Rough figures, taken from calculations and perturbed at random

According to approximate HSE06, interstitial B (B_i) diffusion in tetragonal hafnium silicate (I4_1/amd) (zircon-type, singly negative) has an E_mig along [0 1 0] of 1.81 eV.

According to approximate HSE06, Si migration by the interstitial mechanism in LiTaO3 (R3c) (rhombohedral, charge +2) has a 3D migration barrier of 2.99 eV.

According to approximate r2SCAN, vacancy-mediated Sb diffusion on the C sublattice in cubic carbon (Fd-3m) (diamond-cubic, singly negative) (remark: r2SCAN's barrier changed by -0.91 eV from the smaller supercell to the larger, so it may not be converged in the cell's size) has a 3D migration barrier of 10.14 eV.

At the approximate r2SCAN level, interstitial B (B_i) diffusion in trigonal germania (P3_121) (α-quartz, triply positive) (remark: r2SCAN's barrier changed by +0.32 eV from the smaller supercell to the larger, so it may not be converged in the cell's size) shows an E_mig along [0 0 1] of 0.9 eV.

At the approximate HSE06 level, interstitial Ar (Ar_i) diffusion in cubic boron arsenide (F-43m) (zinc-blende, net charge 0) shows a 3D migration barrier of 1.6 eV.

At the approximate r2SCAN level, interstitial Ge (Ge_i) diffusion in cubic indium(III) oxide (Ia-3) (bixbyite, net charge +4) (remark: r2SCAN's barrier changed by -0.67 eV from the smaller supercell to the larger, so it may not be converged in the cell's size) shows a 3D migration barrier of 1.08 eV.

According to approximate r2SCAN, interstitial H (H_i) diffusion in hexagonal titanium (P6_3/mmc) (hcp) has a 3D migration barrier of 0.47 eV.

At the approximate r2SCAN level, interstitial Ti (Ti_i) diffusion in zinc selenide (singly positive, unpaired electrons: 3) (remark: The search reached its limit of time before it had tried every likely hop, so a lower path is likelier than usual; If the spin changes on the way, to 1 unpaired electrons, the barrier in r2SCAN could be as low as 1.28 eV) shows a 3D migration barrier of 1.61 eV.

At the approximate r2SCAN level, interstitial P (P_i) diffusion in cubic silicon carbide (F-43m) (3C, singly positive, unpaired electrons: 2) (remark: If the spin changes on the way, to 0 unpaired electrons, the barrier in HSE06 could be as low as 2.20 eV) shows a 3D migration barrier of 2.25 eV.

According to approximate r2SCAN, vacancy-mediated Si diffusion on the Ga sublattice in gallium arsenide (doubly negative) has a 3D migration barrier of 2.58 eV.

At the approximate HSE06 level, interstitial Ar (Ar_i) diffusion in zinc telluride (net charge 0) shows a 3D migration barrier of 0.55 eV.